ML-r²SCAN gives Hf3 Pt1 Rh2 (P4/mmm) an unscreened plasma energy of the conduction electrons of 6.0 eV.
ML-r²SCAN predicts that Mg3 P1 Sc1 (P2<sub>1</sub>/m) has an unscreened plasma energy of the conduction electrons of 3.2 eV.
ML-r²SCAN predicts that Mg4MnPd15 (P4/mmm) has an unscreened plasma energy of the conduction electrons of 4.7 eV.
ML-r²SCAN predicts that Ba1 Ga1 Si3 Y1 (Fmmm) has an unscreened plasma energy of the conduction electrons of 3.5 eV.
ML-r²SCAN gives Al8 Sr3 Y1 (R3m) an unscreened plasma energy of the conduction electrons of 4.5 eV.
ML-r²SCAN gives AlTeS2 (R-3m) an unscreened plasma energy of the conduction electrons of 4.4 eV.
ML-r²SCAN+rVV10 predicts that Y6Al2SbSe3 (C2/m) has an unscreened plasma energy of the conduction electrons of 2.8 eV.
ML-r²SCAN gives Ca2La6InRu6 (C2/c) an unscreened plasma energy of the conduction electrons of 2.0 eV.
ML-r²SCAN gives Rh4NbAu (Cmmm) an unscreened plasma energy of the conduction electrons of 4.6 eV.
ML-r²SCAN predicts that Sm1 Sn1 Zr1 (I4/mmm) has an unscreened plasma energy of the conduction electrons of 2.7 eV.
ML-r²SCAN predicts that Ta2VAlB8 (P6/mmm) has an unscreened plasma energy of the conduction electrons of 5.2 eV.
ML-r²SCAN gives Au3 Fe2 In1 (P2<sub>1</sub>/m) an unscreened plasma energy of the conduction electrons of 5.0 eV.
ML-r²SCAN predicts that Cr1 Mn1 Ti1 (Imma) has an unscreened plasma energy of the conduction electrons of 3.8 eV.
ML-r²SCAN predicts that RhGa2Sb (Cmcm) has an unscreened plasma energy of the conduction electrons of 4.3 eV.
ML-r²SCAN gives LaCeSc4C (C2/m) an unscreened plasma energy of the conduction electrons of 1.7 eV.
ML-r²SCAN gives Be2 C1 Mg1 N6 Ti5 (R3m) an unscreened plasma energy of the conduction electrons of 4.1 eV.
ML-r²SCAN gives Au3 Ge2 La1 (P4<sub>2</sub>/nnm) an unscreened plasma energy of the conduction electrons of 4.4 eV.
ML-r²SCAN predicts that Ni1 Pt6 Sc3 Zr2 (Pmmm) has an unscreened plasma energy of the conduction electrons of 4.0 eV.
ML-r²SCAN predicts that Th5InGe (P4/mmm) has an unscreened plasma energy of the conduction electrons of 4.0 eV.
ML-r²SCAN predicts that Ti3Sn (Pm-3n) has an unscreened plasma energy of the conduction electrons of 2.6 eV.
ML-r²SCAN gives Hf2ZrTa2Nb4CuPt2 (P1) an unscreened plasma energy of the conduction electrons of 3.4 eV.
ML-r²SCAN predicts that Ca1 Ga5 Pt1 (P4/mmm) has an unscreened plasma energy of the conduction electrons of 5.7 eV.
ML-r²SCAN gives Ca4 Ta1 Tl3 (Fm-3m) an unscreened plasma energy of the conduction electrons of 3.0 eV.
ML-r²SCAN gives MgRhZn6 (P6/mmm) an unscreened plasma energy of the conduction electrons of 5.6 eV.
ML-r²SCAN predicts that Be1 Pt2 Sc1 Sr1 (I-4m2) has an unscreened plasma energy of the conduction electrons of 4.0 eV.
ML-r²SCAN predicts that Al16 Fe7 Mg6 (Fm-3m) has an unscreened plasma energy of the conduction electrons of 2.1 eV.
ML-r²SCAN gives La6CoSnN2 (P4/mmm) an unscreened plasma energy of the conduction electrons of 2.9 eV.
ML-r²SCAN gives Mg6TePd15Se2 (Pbam) an unscreened plasma energy of the conduction electrons of 2.9 eV.
ML-r²SCAN gives Au1 Ca1 Ga5 In1 (Immm) an unscreened plasma energy of the conduction electrons of 5.3 eV.
ML-r²SCAN gives La3CuZn2 (P4/mmm) an unscreened plasma energy of the conduction electrons of 4.2 eV.
ML-r²SCAN predicts that TaN (tantalum nitride) (Immm) has an unscreened plasma energy of the conduction electrons of 5.0 eV.
ML-r²SCAN gives Au4 Ca2 In3 Zn1 (P-4m2) an unscreened plasma energy of the conduction electrons of 5.4 eV.